Properties predicted by machine learning for materials that may not exist

melt-quenched amorphous Si<sub>18.8</sub>La<sub>7.2</sub>Mg<sub>7.2</sub>Al<sub>4.5</sub>O<sub>62.3</sub> by ML-r2SCAN (remark: a learned potential made the glass) => formation energy -3.13 eV/atom
melt-quenched amorphous GeSbTe (atomic ratio Ge:Sb:Te = 24:31:45) by ML-r2SCAN+D3 (remark: a learned potential made the glass) => formation energy 0.05 eV/atom
amorphous silicon-antimony-sulfur (18 at.% Si, 16 at.% Sb and 66 at.% S) by ML-r2SCAN+D3 (remark: a learned potential made the glass) => formation energy -0.44 eV/atom
melt-quenched amorphous GeAsS (atomic ratio Ge:As:S = 24:35:41) by ML-r2SCAN+D3 (remark: a learned potential made the glass) => formation energy -0.09 eV/atom